Estimated by a model fitted to DFT

Sr3V2O8(0001) [R-3m] on top of Sr2Sn(100) [Pnma] by estimated r²SCAN+rVV10 → work of separation 1.24 J m-2
LaCd(110) [Pm-3m] on top of CuAu3(111) [Pm-3m] by estimated r²SCAN+rVV10 → work of separation 2.52 J m-2
SrNbO3(010) [Pnma] on top of Pt2Si(100) [I4/mmm] by estimated r²SCAN+rVV10 → work of separation 2.4 J m-2
Im-3m V(110) on F-43m BAs(110) by estimated r²SCAN+rVV10 (remark: this method failed a lab check: work of separation) → work of separation 3.68 J m-2